A fitted model's guesses (not calculations)

Compound, Functional, Remark, Interfacial cleavage energy [J m⁻²]
HfSi(210)–Al(001) interface, ML-r2SCAN+rVV10, this method failed a lab check, 2.36
Ta₂O₅(110)–Au(001) interface, ML-r2SCAN+rVV10, this method failed a lab check, 0.78
Ru-terminated RuSi(111)–Cu(001) interface, ML-r2SCAN+rVV10, this method failed a lab check, 3.16
Cu(111) on Sn-ended CaSnO3(010) (orthorhombic perovskite structure), ML-r2SCAN+rVV10, this method failed a lab check, 1.64
Y-terminated YB₂(0001)–RuAl(110) interface, ML-r2SCAN+rVV10, this method failed a lab check, 3.52
Pt₂Si(100)–Sn(100) interface, ML-r2SCAN+rVV10, this method failed a lab check, 2.05
Mo₂C(110)–Rh(111) interface, ML-r2SCAN+rVV10, this method failed a lab check, 4.69
ThO₂(111)–Pd(111) interface, ML-r2SCAN+rVV10, this method failed a lab check, 1.33
V-terminated VB₂(0001)–TiN(001) interface, ML-r2SCAN+rVV10, this method failed a lab check, 3.24
Rh(111) on TiC(001) (rock salt structure), ML-r2SCAN+rVV10, this method failed a lab check, 3.74
OsO₂(110)–TiN(001) interface, ML-r2SCAN+rVV10, this method failed a lab check, 2.70
Fe(110) on PbF2(111) (fluorite structure), ML-r2SCAN+rVV10, this method failed a lab check, 1.00
baddeleyite-type ZrO₂(111)–CuAu(101) interface, ML-r2SCAN+rVV10, this method failed a lab check, 0.85
Y(0001) on Ta2B(101) (CuAl2 structure), ML-r2SCAN+rVV10, this method failed a lab check, 3.39
Al3Sc(111) on Mo-ended Mo2B(001) (CuAl2 structure), ML-r2SCAN+rVV10, this method failed a lab check, 4.00
PbO(001)–CuZn(110) interface, ML-r2SCAN+rVV10, this method failed a lab check, 0.53
Ag(111) on W2C(111) (ζ-Fe2N structure), ML-r2SCAN+rVV10, this method failed a lab check, 2.42
NbSi₂(112̄1)–Rh(111) interface, ML-r2SCAN+rVV10, this method failed a lab check, 4.97
Pt(111) on B-ended YB2(0001) (aluminium diboride structure), ML-r2SCAN+rVV10, this method failed a lab check, 4.88
ScN(001)–Sr(111) interface, ML-r2SCAN+rVV10, this method failed a lab check, 0.76
PtCoO₂(112̄0)–Cd(0001) interface, ML-r2SCAN+rVV10, this method failed a lab check, 1.66
Ni(111) on W5Si3(101) (W5Si3 structure), ML-r2SCAN+rVV10, this method failed a lab check, 4.50
ZnGa₂O₄(001)–Ru(0001) interface, ML-r2SCAN+rVV10, this method failed a lab check, 1.49
WO₂(100)–In(101) interface, ML-r2SCAN+rVV10, this method failed a lab check, 0.99
anatase-type TiO₂(001)–CuZn(110) interface, ML-r2SCAN+rVV10, this method failed a lab check, 0.90
Mo₂B(101)–Fe(110) interface, ML-r2SCAN+rVV10, this method failed a lab check, 4.78
Mo-terminated Mo₃Si(110)–Pt(111) interface, ML-r2SCAN+rVV10, this method failed a lab check, 5.15
Sn-terminated Ti₂SnC(0001)–Na(110) interface, ML-r2SCAN+rVV10, this method failed a lab check, 1.41
Pt3Sn(111) on YF3(111) (β-YF3 structure), ML-r2SCAN+rVV10, this method failed a lab check, 0.56
HfN(110)–Zn(0001) interface, ML-r2SCAN+rVV10, this method failed a lab check, 2.46
Cu3Au(111) on La2O3(0001) (A-type sesquioxide structure), ML-r2SCAN+rVV10, this method failed a lab check, 0.91
Y(0001) on C(110) (diamond structure), ML-r2SCAN+rVV10, this method failed a lab check, 4.72